Rough figures, taken from calculations and perturbed at random

crystal	symmetry	system	theory	remark	result
HfZrO4	Pc, No. 7	(Va_O–H_i) defect complex, an ordered alloy	approximate HSE06	-	binding energy of the complex (Va_O′ + H_i′ ⇌ (Va_O-H_i)′′, > 0 is attractive) 0.64 eV
monoclinic ZrO2	-	(Mg_Zr–Nb_Zr) defect complex	approximate HSE06	-	binding energy of the complex (Mg_Zr′′ + Nb_Zr^× ⇌ (Mg_Zr-Nb_Zr)′′, > 0 is attractive) 0.37 eV
c-In2O3	-	(Ti_In–Va_In) defect complex	approximate HSE06	-	binding energy of the complex (neutral pair from neutral constituents, > 0 is attractive) 1.19 eV
wurtzite GaN	P63mc	Mn on Ga's site next to O on N's site	approximate HSE06	-	binding energy of the complex (neutral pair from neutral constituents, > 0 is attractive) 2.41 eV
diamond cubic Si	-	(Au_Si–C_Si) defect complex	approximate HSE06	-	binding energy of the complex (Fermi energy at the conduction band edge, > 0 is attractive) 0.76 eV
4H-SiC	P63mc	Sc on Si's site next to Ti on Si's site	approximate HSE06	-	binding energy of the complex (Sc_Si^× + Ti_Si^× ⇌ (Sc_Si-Ti_Si)^×, > 0 is attractive) -0.02 eV
c-BN	-	(Mg_B–Va_N) defect complex	approximate HSE06	v_N can rearrange into a lower defect	binding energy of the complex (Mg_B′ + Va_N^• ⇌ (Mg_B-Va_N)^×, > 0 is attractive) 3.36 eV
monoclinic HfO2	P21/c	La on Hf's site next to Ta on Hf's site	approximate HSE06	the host may rearrange around La_Hf–Ta_Hf(+2); the host may rearrange around La_Hf(+1)	binding energy of the complex (La_Hf^• + Ta_Hf^• ⇌ (La_Hf-Ta_Hf)^••, > 0 is attractive) 0.18 eV
β-Ga2O3	C2/m	F on O's site next to Zn on Ga's site	approximate HSE06	-	binding energy of the complex (F_O^• + Zn_Ga^× ⇌ (F_O-Zn_Ga)^•, > 0 is attractive) 0.51 eV
sapphire (Al2O3)	-	(C_Al–O_i) defect complex	approximate HSE06	-	binding energy of the complex (C_Al^• + O_i′′ ⇌ (C_Al-O_i)′, > 0 is attractive) 3.87 eV
zinc-blende SiGe	F-43m, No. 216	(C_Si–Va_Ge) defect complex, an ordered alloy	approximate HSE06	C_Si–v_Ge(-1) can rearrange into a lower defect; C_Si(0) can rearrange into a lower defect; v_Ge(-1) can rearrange into a lower defect	binding energy of the complex (Fermi energy at mid-gap, > 0 is attractive) 0.58 eV
InGaZnO4	P2/m, No. 10	(Sn_Ga–Va_Ga) defect complex, an ordered alloy	approximate HSE06	v_Ga can rearrange into a lower defect	binding energy of the complex (Fermi energy at the conduction band edge, > 0 is attractive) 1.25 eV
alpha-quartz SiO2	P3221	Hf on Si's site next to interstitial H	approximate HSE06	-	binding energy of the complex (Hf_Si^× + H_i^• ⇌ (Hf_Si-H_i)^•, > 0 is attractive) 0.5 eV
zinc-blende InP	F-43m, No. 216	(O_P–Va_P) defect complex	approximate HSE06	the host may rearrange around O_P–v_P(0)	binding energy of the complex (neutral pair from neutral constituents, > 0 is attractive) 1.14 eV
cassiterite (SnO2)	-	(Nb_Sn–Zn_Sn) defect complex	approximate HSE06	-	binding energy of the complex (Fermi energy at the conduction band edge, > 0 is attractive) 1.38 eV
wurtzite AlN	-	(C_N–Li_Al) defect complex	approximate HSE06	C_N–Li_Al(+5) can rearrange into a lower defect; C_N–Li_Al(+5) may not be converged; C_N–Li_Al can rearrange into a lower defect; C_N(+5) may not be converged	binding energy of the complex (Fermi energy at the valence band edge, > 0 is attractive) 6.03 eV
anatase TiO2	-	(N_O–H_i) defect complex	approximate HSE06	-	binding energy of the complex (Fermi energy at the conduction band edge, > 0 is attractive) 0.27 eV
zinc-blende GaP	F-43m, No. 216	(Mg_Ga–Te_P) defect complex	approximate HSE06	-	binding energy of the complex (Mg_Ga′ + Te_P^• ⇌ (Mg_Ga-Te_P)^×, > 0 is attractive) 0.76 eV
2H-WSe2	P63/mmc	vacancy of W next to a vacancy of W	approximate HSE06	-	binding energy of the complex (Va_W^× + Va_W^× ⇌ (Va_W-Va_W)^×, > 0 is attractive) 2.43 eV
zinc-blende GaSb	F-43m, No. 216	(Be_Ga–Ga_Sb) defect complex	approximate HSE06	-	binding energy of the complex (Fermi energy at the conduction band edge, > 0 is attractive) -0.7 eV
ZrSiO4	I41/amd, No. 141	(Va_O–Va_Zr) defect complex	approximate HSE06	the host may rearrange around v_O–v_Zr(+3); v_O–v_Zr(+3) may not be converged; the host may rearrange around v_Zr(+1); a lower state of v_Zr(+1) may be missing	binding energy of the complex (Fermi energy at the valence band edge, > 0 is attractive) 1.55 eV